formula; method; specific interfacial energy [J/m2]
Si(001) covered by HfSn, with segregated H; ML-r2SCAN meta-GGA; 0.5